A fitted model's guesses for known or invented materials (not first-principles results).

- InPSb (Sb content 18.75%)/ZnTe, (001) orientation, at the in-plane lattice constant of In0.9375Al0.0625As: ML-HSE06 + spin-orbit coupling (remark: this method failed a lab check) valence-band edge of InP0.8125Sb0.1875 above that of ZnTe 0.05 eV
- GaAsSb (Sb content 93.75%)/InGaAs (In content 75%), (110) orientation, at the in-plane lattice constant of GaSb: ML-HSE06 + spin-orbit coupling (remark: this method failed a lab check) valence-band edge of GaAs0.0625Sb0.9375 above that of In0.75Ga0.25As 0.51 eV
- GaN/In0.1875Al0.0625Ga0.75N, (0001) orientation, at the in-plane lattice constant of In0.0625Ga0.9375N: ML-HSE06 + spin-orbit coupling (remark: this method failed a lab check) valence-band edge of GaN above that of In0.1875Al0.0625Ga0.75N -0.14 eV
- GaAs/In0.25Al0.5625Ga0.1875As, (001) orientation, at the in-plane lattice constant of AlAs0.6875P0.3125: ML-HSE06 + spin-orbit coupling (remark: this method failed a lab check) valence-band edge of GaAs above that of In0.25Al0.5625Ga0.1875As 0.22 eV
- In0.1875Al0.125Ga0.6875As0.875P0.125/Al0.625Ga0.375As0.75Sb0.25, (001) orientation, at the in-plane lattice constant of InP: ML-HSE06 + spin-orbit coupling (remark: this method failed a lab check) valence-band edge of In0.1875Al0.125Ga0.6875As0.875P0.125 above that of Al0.625Ga0.375As0.75Sb0.25 0.02 eV
- AlAs0.875P0.125/Si0.8125Ge0.1875 on Si(001): ML-HSE06 + spin-orbit coupling (remark: this method failed a lab check) valence-band edge of AlAs0.875P0.125 above that of Si0.8125Ge0.1875 -0.35 eV
- In0.75Al0.25As0.3125P0.125Sb0.5625/InSb on GaSb(110): ML-HSE06 + spin-orbit coupling (remark: this method failed a lab check) valence-band edge of In0.75Al0.25As0.3125P0.125Sb0.5625 above that of InSb -0.63 eV
- InGaSb (In content 50%)/In0.125Ga0.875As0.4375Sb0.5625, (001) orientation, at the in-plane lattice constant of AlP: ML-HSE06 + spin-orbit coupling (remark: this method failed a lab check) valence-band edge of In0.5Ga0.5Sb above that of In0.125Ga0.875As0.4375Sb0.5625 0.54 eV
- InP/Hg0.4375Zn0.25Mg0.3125Se, (001) orientation, at the in-plane lattice constant of InP0.875Sb0.125: ML-HSE06 + spin-orbit coupling (remark: this method failed a lab check) valence-band edge of InP above that of Hg0.4375Zn0.25Mg0.3125Se 0.30 eV
- Si0.03125Ge0.96875/Si0.78125Ge0.1875Sn0.03125 on Si0.25Ge0.75(001): ML-HSE06 + spin-orbit coupling (remark: this method failed a lab check) valence-band edge of Si0.03125Ge0.96875 above that of Si0.78125Ge0.1875Sn0.03125 0.50 eV
- Al0.25Ga0.75As0.875Sb0.125/AlGaP (Al content 25%), (110) orientation, at the in-plane lattice constant of GaAs: ML-HSE06 + spin-orbit coupling (remark: this method failed a lab check) valence-band edge of Al0.25Ga0.75As0.875Sb0.125 above that of Al0.25Ga0.75P 0.58 eV
- InAlP (In content 87.5%)/In0.125Al0.375Ga0.5As0.4375P0.5625, (001) orientation, at the in-plane lattice constant of GaAs: ML-HSE06 + spin-orbit coupling (remark: this method failed a lab check) valence-band edge of In0.875Al0.125P above that of In0.125Al0.375Ga0.5As0.4375P0.5625 0.00 eV
- InAlAs (In content 75%)/InAlAs (In content 87.5%), (001) orientation, at the in-plane lattice constant of InP: ML-HSE06 + spin-orbit coupling (remark: this method failed a lab check) valence-band edge of In0.75Al0.25As above that of In0.875Al0.125As -0.10 eV
- Al0.875Ga0.125P0.8125Sb0.1875/AlP, (001) orientation, at the in-plane lattice constant of GaAs: ML-HSE06 + spin-orbit coupling (remark: this method failed a lab check) valence-band edge of Al0.875Ga0.125P0.8125Sb0.1875 above that of AlP 0.51 eV
- In0.8125Al0.125Ga0.0625As/Al0.875Ga0.125As0.0625Sb0.9375 on InP(001): ML-HSE06 + spin-orbit coupling (remark: this method failed a lab check) valence-band edge of In0.8125Al0.125Ga0.0625As above that of Al0.875Ga0.125As0.0625Sb0.9375 -0.46 eV
- AlGaAs (Al content 50%)/GaPSb (Sb content 93.75%), (001) orientation, at the in-plane lattice constant of GaAs: ML-HSE06 + spin-orbit coupling (remark: this method failed a lab check) valence-band edge of Al0.5Ga0.5As above that of GaP0.0625Sb0.9375 -1.37 eV
- In0.3125Al0.5625Ga0.125N/MgZnO (Mg content 18.75%), (10−10) orientation, at the in-plane lattice constant of ZnO: ML-HSE06 + spin-orbit coupling (remark: this method failed a lab check) valence-band edge of In0.3125Al0.5625Ga0.125N above that of Mg0.1875Zn0.8125O 0.04 eV
- InGaN (In content 37.5%)/In0.125Al0.3125Ga0.5625N, (0001) orientation, at the in-plane lattice constant of GaN: ML-HSE06 + spin-orbit coupling (remark: this method failed a lab check) valence-band edge of In0.375Ga0.625N above that of In0.125Al0.3125Ga0.5625N 0.46 eV
- GaP/Hg0.125Zn0.875Se0.3125Te0.6875, (001) orientation, at the in-plane lattice constant of GaP: ML-HSE06 + spin-orbit coupling (remark: this method failed a lab check) valence-band edge of GaP above that of Hg0.125Zn0.875Se0.3125Te0.6875 -0.88 eV
- CdMgS (Cd content 75%)/In0.125Al0.875As0.25P0.75, (001) orientation, at the in-plane lattice constant of GaSb: ML-HSE06 + spin-orbit coupling (remark: this method failed a lab check) valence-band edge of Cd0.75Mg0.25S above that of In0.125Al0.875As0.25P0.75 -1.10 eV
- CdMgSe (Cd content 50%)/ZnTe, (001) orientation, at the in-plane lattice constant of InP: ML-HSE06 + spin-orbit coupling (remark: this method failed a lab check) valence-band edge of Cd0.5Mg0.5Se above that of ZnTe -1.36 eV
- Al0.75Ga0.25As0.5P0.5/GaAsP (P content 75%), (001) orientation, at the in-plane lattice constant of GaAs: ML-HSE06 + spin-orbit coupling (remark: this method failed a lab check) valence-band edge of Al0.75Ga0.25As0.5P0.5 above that of GaAs0.25P0.75 -0.39 eV
- GaSb/CdSSe (Se content 87.5%), (110) orientation, at the in-plane lattice constant of Cd0.5Mg0.5Se: ML-HSE06 + spin-orbit coupling (remark: this method failed a lab check) valence-band edge of GaSb above that of CdS0.125Se0.875 1.59 eV
- AlGaAs (Al content 43.75%)/Ge, (001) orientation, at the in-plane lattice constant of In0.25Ga0.75As: ML-HSE06 + spin-orbit coupling (remark: this method failed a lab check) valence-band edge of Al0.4375Ga0.5625As above that of Ge -0.81 eV
- In0.3125Ga0.6875As0.3125Sb0.6875/InAs, (001) orientation, at the in-plane lattice constant of GaAs: ML-HSE06 + spin-orbit coupling (remark: this method failed a lab check) valence-band edge of In0.3125Ga0.6875As0.3125Sb0.6875 above that of InAs 0.64 eV
- In0.25Ga0.75As0.1875Sb0.8125/InAs on InAs(110): ML-HSE06 + spin-orbit coupling (remark: this method failed a lab check) valence-band edge of In0.25Ga0.75As0.1875Sb0.8125 above that of InAs 0.59 eV
- ZnCdSe (Zn content 31.25%)/AlAs, (110) orientation, at the in-plane lattice constant of In0.9375Ga0.0625P: ML-HSE06 + spin-orbit coupling (remark: this method failed a lab check) valence-band edge of Zn0.3125Cd0.6875Se above that of AlAs -0.48 eV
- In0.25Al0.25Ga0.5As0.25Sb0.75/AlSb on InP(001): ML-HSE06 + spin-orbit coupling (remark: this method failed a lab check) valence-band edge of In0.25Al0.25Ga0.5As0.25Sb0.75 above that of AlSb 0.22 eV
- In0.125Al0.0625Ga0.8125As/InGaP (In content 68.75%), (001) orientation, at the in-plane lattice constant of InP: ML-HSE06 + spin-orbit coupling (remark: this method failed a lab check) valence-band edge of In0.125Al0.0625Ga0.8125As above that of In0.6875Ga0.3125P 0.42 eV
- GaAs/Si0.25Ge0.6875Sn0.0625, (001) orientation, at the in-plane lattice constant of Si0.5Ge0.5: ML-HSE06 + spin-orbit coupling (remark: this method failed a lab check) valence-band edge of GaAs above that of Si0.25Ge0.6875Sn0.0625 -0.47 eV
- InAs/In0.625Ga0.375As on AlAs0.25Sb0.75(001): ML-HSE06 + spin-orbit coupling (remark: this method failed a lab check) valence-band edge of InAs above that of In0.625Ga0.375As -0.05 eV
- ZnCdSe (Zn content 37.5%)/In0.75Al0.25As0.375P0.625, (001) orientation, at the in-plane lattice constant of InAs: ML-HSE06 + spin-orbit coupling (remark: this method failed a lab check) valence-band edge of Zn0.375Cd0.625Se above that of In0.75Al0.25As0.375P0.625 -0.50 eV